# Approximate values from a learned model for known or invented materials (not simulated directly)

1. MgB2C2 in Cmce, Mg migration by the vacancy mechanism, charge: 2, path: the easiest: ML-r2SCAN on a learned potential's paths migration barrier 0.84 eV
2. RhTe2–1L-WS2 interface: ML-r2SCAN+rVV10 with HSE06 band edges (remark: this method failed a lab check) electron barrier 1.12 eV
3. Mg1 Te4 Zn3 in I-42m: ML-r2SCAN and r2SCAN+rVV10 static dielectric constant 9.5
4. a-Sr0.57Co0.36Ta0.07: ML-r2SCAN (remark: a learned potential made the glass) density 4.20 g/cm³
5. non-crystalline Pb0.69Ta0.31Ox: ML-r2SCAN+rVV10 (remark: a learned potential made the glass) density 8.25 g/cm³
6. As1 Ba4 La1 O8 in Cmmm: ML-HSE06 estimated band gap 4.02 eV
7. Cu4 Ga1 Pt1 in I4mm: ML-PBEsol phonon-limited resistivity at 300 K 5.2 μΩ cm
8. Nb2Se(100) on RbPrSe2(10-14): ML-r2SCAN+rVV10 (remark: this method failed a lab check) work of separation 0.79 J/m²
9. C1 Ga1 N3 Zn1 in P3m1: ML-G0W0 with spin-orbit coupling estimated band gap 3.75 eV
10. In0.8125Al0.1875P/In0.125Al0.875As on InAs(001): ML-HSE06 with spin–orbit coupling (remark: this method failed a lab check) electron barrier from the first layer into the second 0.21 eV
11. B2 O7 Si2 in P3: ML-r2SCAN estimated band gap 6.89 eV
12. TiGe3 in Cmcm, (101) surface: ML-PBEsol work function 4.46 eV